Calculated results with some random noise added

{"formula": "beta-Ga2O3", "case": "Li_Ga–Li_Ga center", "xc": "approximate HSE06", "remark": "Li_Ga–Li_Ga(-4) may not be converged", "binding energy (positive if they attract) (Li_Ga(-2) + Li_Ga(-2) → Li_Ga–Li_Ga(-4)) [eV]": -1.32}
{"formula": "HfO2", "sg": "Pca2_1, orthorhombic", "case": "F_O–Sc_Hf center", "xc": "approximate HSE06", "transition level above valence band (0/-2) [eV]": 5.78}